Rough figures, taken from calculations and perturbed at random

alpha-quartz GeO2 [P3121], Si on Ge's site next to a vacancy of Ge by approximate HSE06 hybrid DFT (remark: Si_Ge–v_Ge(0) has rearranged away from the named sites; the host may rearrange around Si_Ge–v_Ge(0); Si_Ge–v_Ge can rearrange into a lower defect; v_Ge can rearrange into a lower defect) -> binding energy of the complex (energy cost of separating the pair) for Fermi level at the host's own trapped hole's level 0.25 eV
diamond cubic Si [Fd-3m, cubic], In-vacancy complex (In_Si–v_Si) by approximate HSE06 hybrid DFT -> binding energy of the complex (energy cost of separating the pair) for In_Si⁰ + v_Si⁺¹ -> (In_Si–v_Si)⁺¹ 2.48 eV
HfSiO4 [I41/amd, tetragonal], interstitial Pt diffusion, zircon-type, charge state +2 by approximate HSE06 hybrid DFT -> migration energy along [0 0 1] 1.09 eV
zinc blende GaAs, arsenic–gallium divacancy (v_As–v_Ga) by approximate HSE06 hybrid DFT (remark: v_As can rearrange into a lower defect; v_Ga can rearrange into a lower defect) -> binding energy of the complex (energy cost of separating the pair) for v_As⁺¹ + v_Ga⁻³ -> (v_As–v_Ga)⁻² 2.31 eV
4H-SiC, complex formed by S at the C position and the H interstitial (S_C–H_i) by approximate HSE06 hybrid DFT (remark: S_C–H_i(+3) is lower with its parts further apart) -> binding energy of the complex (energy cost of separating the pair) for EF at the VBM -1.12 eV
cubic CdTe, complex formed by Cl at the Te position and P at the Te position (Cl_Te–P_Te) by approximate HSE06 hybrid DFT -> binding energy of the complex (energy cost of separating the pair) for EF at the CBM 0.29 eV
InGaZnO4 [P2/m], Hf on In's site next to a vacancy of In, an ordered alloy by approximate HSE06 hybrid DFT (remark: Hf_In–v_In can rearrange into a lower defect) -> binding energy of the complex (energy cost of separating the pair) for Hf_In⁺¹ + v_In⁻³ -> (Hf_In–v_In)⁻² 1.85 eV
zinc blende Si0.5Ge0.5, complex formed by B at the Ge position and a missing Ge atom (B_Ge–v_Ge), atomically ordered alloy by approximate HSE06 hybrid DFT (remark: B_Ge–v_Ge(-2) can rearrange into a lower defect; v_Ge(-1) can rearrange into a lower defect) -> binding energy of the complex (energy cost of separating the pair) for B_Ge⁻¹ + v_Ge⁻¹ -> (B_Ge–v_Ge)⁻² -0.28 eV
ordered Hf0.5Zr0.5O2 [Pc, monoclinic], complex formed by Y at the Zr position and Y at the Zr position (Y_Zr–Y_Zr), atomically ordered alloy by approximate HSE06 hybrid DFT -> binding energy of the complex (energy cost of separating the pair) for Y_Zr⁰ + Y_Zr⁰ -> (Y_Zr–Y_Zr)⁰ 0.65 eV
monoclinic HfO2, complex formed by Ca at the Hf position and Sc at the Hf position (Ca_Hf–Sc_Hf) by approximate HSE06 hybrid DFT -> binding energy of the complex (energy cost of separating the pair) for Ca_Hf⁻² + Sc_Hf⁻¹ -> (Ca_Hf–Sc_Hf)⁻³ -0.15 eV
MoS2 [P63/mmc, hexagonal], interstitial Ru diffusion, bulk 2H, charge state 0 by approximate r2SCAN meta-GGA (remark: At the highest saddle the closed shell isn't the lowest electronic state; If the spin changes on the way, to 2 unpaired electrons, the barrier in r2SCAN could be as low as 0.87 eV; If the spin changes on the way, to 2 unpaired electrons, the barrier in HSE06 could be as low as 0.78 eV) -> migration barrier in the (0 0 1) plane 1.19 eV
TiO2 [I41/amd, tetragonal], v_Ti-mediated Ta_Ti diffusion, anatase, charge state -3 by approximate HSE06 hybrid DFT (remark: The r2SCAN search in 96 sites also met a path whose top is at only about 2.3 eV) -> migration energy along [1 0 0] 2.74 eV
ZnTe [F-43m], vanadium migration by the interstitial mechanism, zinc-blende, charge +2, unpaired electrons: 3 by approximate r2SCAN meta-GGA (remark: The search reached its limit of time before it had tried every likely hop, so a lower path is likelier than usual) -> 3D migration barrier 1.58 eV
wurtzite GaN, complex formed by B at the Ga position and C at the Ga position (B_Ga–C_Ga) by approximate HSE06 hybrid DFT -> binding energy of the complex (energy cost of separating the pair) for B_Ga⁰ + C_Ga⁺¹ -> (B_Ga–C_Ga)⁺¹ 0.29 eV
hexagonal La2O3, complex formed by Ge at the La position and Ge at the La position (Ge_La–Ge_La) by approximate HSE06 hybrid DFT -> binding energy of the complex (energy cost of separating the pair) for Ge_La⁺¹ + Ge_La⁺¹ -> (Ge_La–Ge_La)⁺² 0.51 eV
monoclinic ZrO2 [P21/c], Si on Zr's site next to interstitial F by approximate HSE06 hybrid DFT (remark: some electrons of Si_Zr–F_i(-3) may be the host's own; Si_Zr–F_i can rearrange into a lower defect) -> (-3/-1) level relative to the valence band maximum 5.2 eV
AlAs [F-43m, cubic], v_As-mediated Te_As diffusion, zinc-blende, charge state 0 by approximate HSE06 hybrid DFT -> 3D migration barrier 2.68 eV
low quartz (SiO2), complex formed by Mg at the Si position and N at the O position (Mg_Si–N_O) by approximate HSE06 hybrid DFT (remark: Mg_Si–N_O can rearrange into a lower defect; the host may rearrange around Mg_Si(0)) -> binding energy of the complex (energy cost of separating the pair) for Mg_Si⁰ + N_O⁺¹ -> (Mg_Si–N_O)⁺¹ 3.91 eV
bromellite (BeO), H interstitial (H_i) by approximate HSE06 hybrid DFT -> (-1/+1) level relative to the valence band maximum 5.43 eV
β-Ga2O3 [C2/m], Mg on Ga's site next to interstitial H by approximate HSE06 hybrid DFT -> binding energy of the complex (energy cost of separating the pair) for EF at the CBM 0.72 eV
ZnSe [F-43m], Be migration by the interstitial mechanism, zinc-blende, charge +2 by approximate r2SCAN meta-GGA -> 3D migration barrier 1.54 eV
rutile SnO2 [P42/mnm, tetragonal], Mg at the Sn position (Mg_Sn) by approximate HSE06 hybrid DFT -> (-1/0) level relative to the valence band maximum 0.68 eV
2H-WS2 [P63/mmc], Cl on S's site next to Cl on S's site by approximate HSE06 hybrid DFT -> binding energy of the complex (energy cost of separating the pair) for neutral defects 0.56 eV
sapphire (Al2O3), complex formed by N at the O position and a missing Al atom (N_O–v_Al) by approximate HSE06 hybrid DFT (remark: N_O–v_Al(+1) can rearrange into a lower defect; N_O–v_Al can rearrange into a lower defect; v_Al can rearrange into a lower defect) -> binding energy of the complex (energy cost of separating the pair) for N_O⁺¹ + v_Al⁰ -> (N_O–v_Al)⁺¹ 4.82 eV